Estimated by a model fitted to DFT

We ran surrogate r2SCAN+rVV10 on P63/mmc Ti3Al(0001) on Im-3m Nb(100) and found that its work of separation is 3.91 J/m². We ran surrogate r2SCAN+rVV10 on CoAl(100) covered by ScTe(10-13) and found that its work of separation is 3.98 J/m². When Ti3InN(100) covered by HoRh(111) is calculated with surrogate r2SCAN+rVV10, the work of separation is 3.56 J/m². When F-43m YPtSb(110) on Pm-3m LaAlO3(110) is calculated with surrogate r2SCAN+rVV10, the work of separation is 1.49 J/m². When ZnSnSb2(110) covered by MgAg(110) is calculated with surrogate r2SCAN+rVV10 (remark: this method failed a lab check: work of separation), the work of separation is 1.23 J/m². When Na(110) covered by W2B(211) is calculated with surrogate r2SCAN+rVV10, the work of separation is 1.55 J/m². When Im-3m Nb(110) on P-43m Cu3TaTe4(100) is calculated with surrogate r2SCAN+rVV10 (remark: this method failed a lab check: work of separation), the work of separation is 1.56 J/m². When WSi2(001) covered by In(001) is calculated with surrogate r2SCAN+rVV10, the work of separation is 1.6 J/m².